Surrogate-model predictions

With ML-HSE, we obtain for a Ca dopant on a Si site next to a Mg dopant on a Si site in α-quartz silicon dioxide (space group P3221) a binding energy (positive if they attract) (Fermi level at the conduction band's bottom) of -2.49 eV.

With surrogate HSE, we obtain for Zn on Al's site next to interstitial C in α-Al2O3 (space group R-3c) a binding energy (positive if they attract) (Zn_Al(-1) + C_i(-1) → Zn_Al–C_i(-2)) of -0.04 eV.

With surrogate HSE, we obtain for an Al dopant on a Ga site next to a Be interstitial in monoclinic gallia a binding energy (positive if they attract) (Al_Ga(0) + Be_i(+2) → Al_Ga–Be_i(+2)) of 0.02 eV.

Calculations on a Mn dopant on a Hf site next to a Fe interstitial in baddeleyite-type hafnium dioxide with ML-HSE yield a binding energy (positive if they attract) (Fermi level at the host's own trapped hole's level) of -0.89 eV.

With ML-estimated HSE, we obtain for an Ag dopant on a Zr site next to an Y dopant on a Hf site in HfZrO4 (hafnium zirconate) (space group Pc) (chemically ordered alloy) a binding energy (positive if they attract) (Ag_Zr(-3) + Y_Hf(-1) → Ag_Zr–Y_Hf(-4)) of -0.3 eV.

With surrogate HSE, we obtain for a substitutional Ga atom next to a Be interstitial in diamond cubic elemental silicon a binding energy (positive if they attract) (Ga_Si(-1) + Be_i(+2) → Ga_Si–Be_i(+1)) of 1.22 eV.

Calculations on Ga on Si's site next to interstitial Cu in 4H-SiC (space group P63mc) with ML-estimated HSE yield a binding energy (positive if they attract) (Ga_Si(-1) + Cu_i(+1) → Ga_Si–Cu_i(0)) of 0.8 eV.

Calculations on a S dopant on an O site next to a F interstitial in monoclinic zirconium oxide with estimated HSE yield a binding energy (positive if they attract) (Fermi level at the host's own trapped hole's level) of 1.25 eV.

Calculations on a F interstitial next to a native Ga interstitial in wurtzite gallium(III) nitride (space group P63mc) with ML-predicted HSE yield a binding energy (positive if they attract) (Fermi level at the valence band's top) of 0.8 eV.

With ML-predicted HSE, we obtain for the Ga vacancy next to a Cl interstitial in zinc-blende gallium(III) phosphide (space group F-43m) a binding energy (positive if they attract) (v_Ga(-1) + Cl_i(+1) → v_Ga–Cl_i(0)) of 2.21 eV.

Calculations on a Nb dopant on a Ti site next to a Mn interstitial in anatase titania with estimated HSE yield a binding energy (positive if they attract) (Nb_Ti(+1) + Mn_i(+2) → Nb_Ti–Mn_i(+3)) of -0.18 eV.

With ML-HSE, we obtain for a Ba dopant on an In site next to a Zn dopant on an In site in zinc-blende indium(III) phosphide (space group F-43m) a binding energy (positive if they attract) (between neutral defects) of 0.85 eV.

Calculations on a Be dopant on a Ge site next to the Ge vacancy in argutite (germanium oxide) with surrogate HSE yield a binding energy (positive if they attract) (Be_Ge(-1) + v_Ge(0) → Be_Ge–v_Ge(-1)) of 1.21 eV.

With ML-predicted HSE, we obtain for a Cd dopant on a Zn site next to a Ga-on-O antisite defect in InGaZnO4 (indium gallium zinc oxide) (space group P2/m) (chemically ordered alloy) a binding energy (positive if they attract) (between neutral defects) of 0.37 eV.

With estimated HSE, we obtain for a Ga dopant on an O site next to the In vacancy in c-indium sesquioxide a binding energy (positive if they attract) (Fermi level at mid-gap) of 5.84 eV.